Estimated by a model fitted to DFT

orthorhombic LaCrO3 (001) covered by mullite-type Bi2Al4O9 (010) by ML-predicted r2SCAN+rVV10 → ideal work of separation (W_sep) 0.83 J/m2